Estimates for ideal, clean interfaces

ML-r²SCAN+rVV10 run on PrMg(110)/Ta₃B₂(100) finished: interfacial work of separation = 3.02 J/m²
ML-r²SCAN+rVV10 run on Fm-3m Ni(111) on Cmcm BaPd(111) finished: interfacial work of separation = 2.32 J/m²
ML-r²SCAN+rVV10 run on MoP(101̄1)/Sc₃InN(111) finished: interfacial work of separation = 3.47 J/m²
ML-r²SCAN+rVV10 run on P63/mmc Ti2GaN(10-11) on P6/mmm NbB2(0001) finished: interfacial work of separation = 4.2 J/m²
ML-r²SCAN+rVV10 run on TiIr₃(100)/HoS(100) finished: interfacial work of separation = 3.02 J/m²
ML-r²SCAN+rVV10 run on Pnma Ca2GeO4(100) on P-6m2 InSe(0001) finished: interfacial work of separation = 0.33 J/m²
ML-r²SCAN+rVV10 run on Zn(0001) in contact with Co-ended CoSi(111) (remark: this method has passed no lab check, and failed one on pairs that react) finished: interfacial work of separation = 2.05 J/m²
ML-r²SCAN+rVV10 run on P6/mmm NbB2(10-11) on Pm-3n Nb3Au(110) finished: interfacial work of separation = 4.23 J/m²
ML-r²SCAN+rVV10 run on Fm-3m NdTe(100) on P42/mnm MoO2(001) finished: interfacial work of separation = 1.74 J/m²
ML-r²SCAN+rVV10 run on NbSb₂(101̄)/Mo₅Ge₃(101) finished: interfacial work of separation = 2.12 J/m²
ML-r²SCAN+rVV10 run on Re(101̄0)/TcP₃(100) (remark: this method failed a lab check: work of separation) finished: interfacial work of separation = 3.85 J/m²
ML-r²SCAN+rVV10 run on La(001) in contact with NbN(001) (remark: this method has passed no lab check, and failed one on pairs that react) finished: interfacial work of separation = 1.98 J/m²
ML-r²SCAN+rVV10 run on ScGe(111)/cubic C(110) (remark: this method failed a lab check: work of separation) finished: interfacial work of separation = 2.87 J/m²
ML-r²SCAN+rVV10 run on Nb₃Si₂(110)/Er(0001) finished: interfacial work of separation = 3.66 J/m²
ML-r²SCAN+rVV10 run on Bi(011̄2)/ZrSiO₄(110) (remark: this method failed a lab check: work of separation) finished: interfacial work of separation = 0.3 J/m²
ML-r²SCAN+rVV10 run on Ni₃C(101̄4)/BAsO₄(100) (remark: this method failed a lab check: work of separation) finished: interfacial work of separation = 1.98 J/m²
ML-r²SCAN+rVV10 run on Sc₄C₃(100)/Ba₂ZrS₄(001) finished: interfacial work of separation = 1.4 J/m²
ML-r²SCAN+rVV10 run on PdSi(011)/TaB₂(101̄2) finished: interfacial work of separation = 3 J/m²
ML-r²SCAN+rVV10 run on Sn(101)/Nb₂GaC(0001) finished: interfacial work of separation = 3.37 J/m²
ML-r²SCAN+rVV10 run on Imm2 Cu2SnTe3(101) on Cmcm ZrSi(010) finished: interfacial work of separation = 1.21 J/m²
ML-r²SCAN+rVV10 run on Pd(001) on B-ended VB2(0001) (aluminium diboride structure) (remark: this method has passed no lab check, and failed one on pairs that react) finished: interfacial work of separation = 4.35 J/m²
ML-r²SCAN+rVV10 run on TiAl(101) in contact with WO₃(1̄01) (remark: this method failed a lab check: a work of adhesion's change between two substrates) finished: interfacial work of separation = 1.81 J/m²
ML-r²SCAN+rVV10 run on LaPb₃(100)/Nb₅Si₃(110) finished: interfacial work of separation = 2.62 J/m²
ML-r²SCAN+rVV10 run on PrB₆(111)/WB₂(101̄2) finished: interfacial work of separation = 2.45 J/m²
ML-r²SCAN+rVV10 run on HfH₂(112)/Nb₅B₆(010) finished: interfacial work of separation = 4.1 J/m²
ML-r²SCAN+rVV10 run on Mo₂GaC(0001)/Rh(110) finished: interfacial work of separation = 5.57 J/m²
ML-r²SCAN+rVV10 run on cubic HfO₂(110)/Cs₂SnCl₆(110) finished: interfacial work of separation = 0.39 J/m²
ML-r²SCAN+rVV10 run on TiSi₂(001) [Fddd]/NbO(110) finished: interfacial work of separation = 2.59 J/m²
ML-r²SCAN+rVV10 run on HfS₃(001)/BaSnF₆(011̄2) finished: interfacial work of separation = 0.23 J/m²
ML-r²SCAN+rVV10 run on MnTe(0001)/BeS(111)B finished: interfacial work of separation = 0.41 J/m²
ML-r²SCAN+rVV10 run on ScN(100)/InAs(100) finished: interfacial work of separation = 0.92 J/m²
ML-r²SCAN+rVV10 run on Pm-3m Ti3InN(111) on Fm-3m CsF(100) (remark: this method failed a lab check: work of separation) finished: interfacial work of separation = 0.36 J/m²